A fitted model's guesses for possibly hypothetical materials

1. tetragonal cerium(III) oxychloride (space group No. 129): ML-r2SCAN and HSE06 ion-clamped dielectric constant 3.99
2. tetragonal magnesium scandium selenide (space group No. 122): ML-r2SCAN and HSE06 ion-clamped dielectric constant 7.70
3. orthorhombic Be₂Al₂O₅ (space group No. 33): ML-hybrid DFT (HSE06) ion-clamped dielectric constant 2.89
4. Y23Mg2Ga3O41 (space group P-1): ML-hybrid DFT (HSE06) ion-clamped dielectric constant 3.58
5. triclinic Tl₄Sb₄TeS₇ (space group No. 1): ML-r2SCAN and r2SCAN+rVV10 ion-clamped dielectric constant 11.3
6. tetragonal Ca₁₂Sb₆SeS₂ (space group No. 122): ML-hybrid DFT (HSE06) ion-clamped dielectric constant 8.01
7. hexagonal KSmSe₂ (space group No. 194): ML-DFT (r2SCAN) clamped-ion permittivity ε_∞ computed with the r2SCAN functional 5.10
8. rhombohedral RbY₂InSe₄ (space group No. 166): ML-DFT (r2SCAN) ion-clamped dielectric constant 6.25